* Y$_{2}$Mn$_{8}$Fe$_{21}$S$_{32}$ in No. 8: ML-r2SCAN stiffness coefficient c$_{12}$ 42 GPa
* ThGeTe$_{4}$ in No. 12: ML-r2SCAN+rVV10 vib. free energy (100 K) 8.6 meV atom⁻¹
* Sr$_{18}$Cd$_{2}$TeAs$_{12}$ in No. 6, at 300 K: ML-r2SCAN+rVV10 phonon thermal diffusivity D$_{ph}$ 0.66 mm²/s
* AlF$_{3}$ in No. 152: ML-r2SCAN predicted lowest direct bandgap 8.43 eV